Machine-learning estimates for known or invented materials.

elpasolite NaRb₂CrF₆, 300 K by ML-r2SCAN+U → four phonon percent of heat carrying phonons scattering 19.2
tetragonal FrBa₂Cr₂F₁₁ (I4/mmm) by ML-r2SCAN+U → predicted least direct gap slope with log volume -0.97 eV
monoclinic CdFe₂(SeO₃)₂Cl₂ (P2₁) by ML-r²SCAN → elastic constant (C66) 18.3 GPa
tetragonal RhAuP₄ (P4/mmm) by ML-r²SCAN → elastic constant (C44) 37.6 GPa